Estimated by a model fitted to DFT

estimated hybrid DFT (HSE06) run on alpha-Al2O3 (R-3c), defect pair of carbon on the oxygen site and an interstitial nitrogen atom finished: E_bind (energy released on pairing) for C_O^{2+} + N_i^{0} ⇌ (C_O-N_i)^{2+} = 3.79 eV
surrogate hybrid DFT (HSE06) run on polar orthorhombic HfO2 (Pca21), defect pair of lutetium on the hafnium site and nitrogen on the oxygen site finished: E_bind (energy released on pairing) for Lu_Hf^{1-} + N_O^{2+} ⇌ (Lu_Hf-N_O)^{1+} = 0.5 eV
estimated hybrid DFT (HSE06) run on C (Fd-3m), Cr on C's site next to Cr on C's site finished: E_bind (energy released on pairing) for Cr_C^{0} + Cr_C^{1+} ⇌ (Cr_C-Cr_C)^{1+} = 1.73 eV
estimated hybrid DFT (HSE06) run on sinoite (Si2N2O), defect pair of selenium on the oxygen site and yttrium on the silicon site finished: E_bind (energy released on pairing) for Se_O^{1+} + Y_Si^{1+} ⇌ (Se_O-Y_Si)^{2+} = 2.57 eV
ML-estimated hybrid DFT (HSE06) run on beta-Ga2O3 (C2/m), Al on Ga's site next to Se on O's site finished: E_bind (energy released on pairing) for Al_Ga^{0} + Se_O^{4+} + 2 h⁺ ⇌ (Al_Ga-Se_O)^{6+} = 0.41 eV
estimated hybrid DFT (HSE06) run on wurtzite AlN (P63mc), defect pair of indium on the aluminum site and indium on the aluminum site finished: E_bind (energy released on pairing) for neutral pair from neutral constituents = -0.06 eV
estimated hybrid DFT (HSE06) run on diamond cubic Si, defect pair of an interstitial iron atom and an interstitial hydrogen atom finished: E_bind (energy released on pairing) for Fermi energy at the valence band edge = -0.02 eV
ML-predicted hybrid DFT (HSE06) run on 4H-SiC, defect pair of silver on the silicon site and magnesium on the silicon site finished: E_bind (energy released on pairing) for Ag_Si^{2-} + Mg_Si^{2-} ⇌ (Ag_Si-Mg_Si)^{4-} = -1.38 eV
ML-estimated hybrid DFT (HSE06) run on alpha-quartz SiO2 (P3221), defect pair of beryllium on the silicon site and the oxygen self-interstitial finished: E_bind (energy released on pairing) for Be_Si^{2-} + O_i^{2-} ⇌ (Be_Si-O_i)^{4-} = -2.61 eV
ML-estimated hybrid DFT (HSE06) run on monoclinic ZrO2, defect pair of cadmium on the zirconium site and hafnium on the zirconium site finished: E_bind (energy released on pairing) for Cd_Zr^{0} + Hf_Zr^{0} ⇌ (Cd_Zr-Hf_Zr)^{0} = 0.06 eV
ML-predicted hybrid DFT (HSE06) run on zinc-blende SiGe (F-43m), Pd on Si's site next to S on Si's site, an ordered alloy finished: E_bind (energy released on pairing) for neutral pair from neutral constituents = 1.05 eV
ML-hybrid DFT (HSE06) run on ZB InP, defect pair of boron on the indium site and an interstitial sodium atom finished: E_bind (energy released on pairing) for neutral pair from neutral constituents = 0.01 eV
surrogate hybrid DFT (HSE06) run on cassiterite (SnO2), defect pair of arsenic on the tin site and tantalum on the tin site finished: E_bind (energy released on pairing) for As_Sn^{1+} + Ta_Sn^{1+} ⇌ (As_Sn-Ta_Sn)^{2+} = -0.2 eV
ML-predicted hybrid DFT (HSE06) run on zincblende GaP, defect pair of a phosphorus vacancy defect and an interstitial oxygen atom finished: E_bind (energy released on pairing) for neutral pair from neutral constituents = 1.51 eV
estimated hybrid DFT (HSE06) run on hexagonal La2O3, defect pair of aluminum on the lanthanum site and carbon on the oxygen site finished: E_bind (energy released on pairing) for Fermi energy at mid-gap = 1.84 eV
ML-estimated hybrid DFT (HSE06) run on ceria (CeO2), defect pair of arsenic on the oxygen site and chlorine on the oxygen site finished: E_bind (energy released on pairing) for As_O^{1-} + Cl_O^{1+} ⇌ (As_O-Cl_O)^{0} = 0.51 eV